Estimated by a model fitted to DFT

With ML-r2SCAN+rVV10, we obtain for CuCl(110) grown on Sc₂S₃(001) a work of separation of 1.02 J/m2.